Approximate values from a learned model for possibly hypothetical materials (not calculations)

Y2Ti2O5Se2 (I4/mmm); ML-r2SCAN (remark: without LO-TO splitting); highest zone-center phonon 868 cm-1
P3H8C3Se4S4 (No. 9); ML-r2SCAN+rVV10 (remark: without LO-TO splitting); highest zone-center phonon 2892 cm-1
F6 K1 Rb2 Zn1 (No. 59); ML-r2SCAN (remark: without LO-TO splitting); highest zone-center phonon 495 cm-1
Ba1 Ca1 N2 Zn1 (No. 12); ML-r2SCAN (remark: without LO-TO splitting); highest zone-center phonon 571 cm-1
CsNiO2F (Cmcm); ML-r2SCAN+U (remark: without LO-TO splitting); highest zone-center phonon 856 cm-1
Cu3 Na1 O4 (No. 229); ML-r2SCAN+U (remark: without LO-TO splitting); highest zone-center phonon 575 cm-1
Cs2 I6 Se1 (No. 225); ML-r2SCAN+rVV10 (remark: without LO-TO splitting); highest zone-center phonon 167 cm-1
Ac1 Ga1 O6 Ra1 Ti1 (No. 11); ML-PBE0 (remark: without LO-TO splitting); highest zone-center phonon 771 cm-1
In2 O5 Zn2 (No. 46); ML-r2SCAN (remark: without LO-TO splitting); highest zone-center phonon 649 cm-1
Al1 As8 Cs7 Sn7 (No. 186); ML-r2SCAN+rVV10 (remark: without LO-TO splitting); highest zone-center phonon 296 cm-1
Ba2 N2 Sn1 (No. 64); ML-r2SCAN (remark: without LO-TO splitting); highest zone-center phonon 568 cm-1
BaCaUAsPO9 (Cm); ML-r2SCANh (remark: without LO-TO splitting); highest zone-center phonon 1052 cm-1
AgCu(SeO4)(OH) (P21/m); ML-r2SCAN (remark: without LO-TO splitting); highest zone-center phonon 3604 cm-1
Cl1 H2 Ho1 O2 (No. 11); ML-r2SCAN+rVV10 (remark: without LO-TO splitting); highest zone-center phonon 3775 cm-1
Hg2 S5 Zn3 (No. 44); ML-r2SCANh (remark: without LO-TO splitting); highest zone-center phonon 334 cm-1
Ca2 Li2 O3 (No. 199); ML-HSE06 (remark: without LO-TO splitting); highest zone-center phonon 631 cm-1
Bi1 F6 O2 (No. 2); ML-r2SCAN+rVV10 (remark: without LO-TO splitting); highest zone-center phonon 1985 cm-1
As7 Ba3 Cu3 Ru6 (No. 42); ML-r2SCAN+rVV10 (remark: without LO-TO splitting); highest zone-center phonon 297 cm-1
B4 H12 O3 Sr3 (No. 166); ML-r2SCAN (remark: without LO-TO splitting); highest zone-center phonon 2604 cm-1
alpha-trizinc divanadate; ML-PBEsol+U (remark: without LO-TO splitting); highest zone-center phonon 896 cm-1
Cr1 Mg3 O7 Sb1 (No. 6); ML-r2SCAN+U (remark: without LO-TO splitting); highest zone-center phonon 753 cm-1
Hf2Sn3Mo2O16 (Cm); ML-r2SCANh (remark: without LO-TO splitting); highest zone-center phonon 901 cm-1
Ba2 Na1 Ni5 O18 V4 (No. 12); ML-r2SCAN+U (remark: without LO-TO splitting); highest zone-center phonon 899 cm-1
C10H8Br2MnN2 (No. 50); ML-r2SCAN+rVV10 (remark: without LO-TO splitting); highest zone-center phonon 3264 cm-1